Machine-learning estimates, not calculations

* Pm-3m ScPd3(100) on Cmcm NiB(111): ML-estimated r2SCAN+rVV10 interface separation energy 3.6 J m⁻²
* rhombohedral perovskite LaCuO<sub>3</sub> (10-14) covered by cubic ZrB<sub>12</sub> (100): ML-estimated r2SCAN+rVV10 interface separation energy 3.22 J m⁻²
* orthorhombic LaRhO<sub>3</sub> (110) covered by trigonal GeO<sub>2</sub> (10-10): ML-estimated r2SCAN+rVV10 interface separation energy 2.25 J m⁻²
* rhombohedral RbLuSe<sub>2</sub> (10-14) covered by orthorhombic CuSe<sub>2</sub> (010): ML-estimated r2SCAN+rVV10 (remark: this method failed a lab check: work of separation) interface separation energy 0.43 J m⁻²
* tetragonal Nb<sub>5</sub>Se<sub>4</sub> (110) covered by tetragonal TiAl<sub>3</sub> (101): ML-estimated r2SCAN+rVV10 interface separation energy 1.86 J m⁻²
* I4/mmm TaNi2(001) on P-6m2 MoP(10-10): ML-estimated r2SCAN+rVV10 interface separation energy 4.56 J m⁻²
* trigonal MgAl<sub>2</sub>C<sub>2</sub> (10-11) covered by cubic LuPd (100): ML-estimated r2SCAN+rVV10 (remark: this method failed a lab check: work of separation) interface separation energy 2.42 J m⁻²
* orthorhombic HfSi<sub>2</sub> (001) covered by cubic Nb<sub>3</sub>Sn (110): ML-estimated r2SCAN+rVV10 interface separation energy 4.15 J m⁻²
* half-Heusler NdPdBi (110) covered by trigonal AgScSe<sub>2</sub> (10-10): ML-estimated r2SCAN+rVV10 interface separation energy 1.29 J m⁻²
* Re (0001) in contact with Re-terminated ReB<sub>2</sub> (0001): ML-estimated r2SCAN+rVV10 (remark: this method has passed no lab check, and failed one on pairs that react) work of interfacial separation per unit area 5.9 J m⁻²
* antifluorite Na<sub>2</sub>Te (111) covered by cubic Pd<sub>13</sub>Te<sub>3</sub> (111): ML-estimated r2SCAN+rVV10 (remark: this method failed a lab check: work of separation) interface separation energy 1.09 J m⁻²
* W (110) in contact with AlF<sub>3</sub> (10−10): ML-estimated r2SCAN+rVV10 (remark: this method failed a lab check: a work of adhesion's change between two substrates) work of interfacial separation per unit area 0.91 J m⁻²
* Fe (110) in contact with TaSi<sub>2</sub> (10−11): ML-estimated r2SCAN+rVV10 (remark: this method has passed no lab check, and failed one on pairs that react) work of interfacial separation per unit area 4.11 J m⁻²
* monoclinic Cu<sub>2</sub>SiS<sub>3</sub> (010) covered by orthorhombic FeAl<sub>6</sub> (001): ML-estimated r2SCAN+rVV10 (remark: this method failed a lab check: work of separation) interface separation energy 1.15 J m⁻²
* tetragonal LaOBr (001) covered by tetragonal GeO<sub>2</sub> (100): ML-estimated r2SCAN+rVV10 interface separation energy 0.22 J m⁻²
* tetragonal AgAlSe<sub>2</sub> (103) covered by orthorhombic AlGaN<sub>2</sub> (110) [wurtzite (10-10)]: ML-estimated r2SCAN+rVV10 interface separation energy 1.85 J m⁻²
* Ag (001) in contact with V-terminated VB<sub>2</sub> (0001): ML-estimated r2SCAN+rVV10 (remark: this method has passed no lab check, and failed one on pairs that react) work of interfacial separation per unit area 3.18 J m⁻²
* tetragonal TaRu (101) covered by TaN (11-20) [P-62m]: ML-estimated r2SCAN+rVV10 interface separation energy 4.04 J m⁻²
* P4/nmm ThOTe(001) on I4/mcm TlInTe2(110): ML-estimated r2SCAN+rVV10 interface separation energy 0.28 J m⁻²
* orthorhombic perovskite NdScO<sub>3</sub> (100) covered by cubic CdTe (110): ML-estimated r2SCAN+rVV10 interface separation energy 0.54 J m⁻²
* I4/mmm ZrH2(112) on R-3m PdCoO2(01-12): ML-estimated r2SCAN+rVV10 interface separation energy 2.7 J m⁻²
* cubic CuI (110) covered by cubic Cu<sub>3</sub>VS<sub>4</sub> (110): ML-estimated r2SCAN+rVV10 interface separation energy 0.53 J m⁻²
* cubic Co<sub>2</sub>MnGa (110) covered by monoclinic Ta<sub>2</sub>Te<sub>3</sub> (20-1): ML-estimated r2SCAN+rVV10 interface separation energy 1.12 J m⁻²
* rhombohedral B<sub>6</sub>P (10-11) covered by rhombohedral PdCoO<sub>2</sub> (01-12): ML-estimated r2SCAN+rVV10 (remark: this method failed a lab check: work of separation) interface separation energy 2.8 J m⁻²
* Ba(110) on TiSi2(001) (C54 structure): ML-estimated r2SCAN+rVV10 (remark: this method has passed no lab check, and failed one on pairs that react) work of interfacial separation per unit area 1.63 J m⁻²
* tetragonal ZnGa<sub>2</sub>Te<sub>4</sub> (100) covered by cubic GaP (100): ML-estimated r2SCAN+rVV10 interface separation energy 1.25 J m⁻²
* D0a Cu<sub>3</sub>Al (100) covered by face-centered cubic Pb (110): ML-estimated r2SCAN+rVV10 interface separation energy 1.59 J m⁻²
* rhombohedral Y<sub>2</sub>C (10-14) covered by monoclinic CuAl (10-1): ML-estimated r2SCAN+rVV10 interface separation energy 2.5 J m⁻²
* Al<sub>3</sub>Sc (111) in contact with Hf-terminated HfB<sub>2</sub> (0001): ML-estimated r2SCAN+rVV10 (remark: this method has passed no lab check, and failed one on pairs that react) work of interfacial separation per unit area 3.65 J m⁻²
* P63/mmc Mo2GaC(0001) on P63/mmc PtSn(10-10): ML-estimated r2SCAN+rVV10 interface separation energy 3.04 J m⁻²
* L12 Ni<sub>3</sub>Si (100) covered by trigonal Ti<sub>3</sub>O (10-10): ML-estimated r2SCAN+rVV10 interface separation energy 4.77 J m⁻²
* tetragonal LaOCl (001) covered by cubic Laves phase YRh<sub>2</sub> (100): ML-estimated r2SCAN+rVV10 (remark: this method failed a lab check: work of separation) interface separation energy 0.67 J m⁻²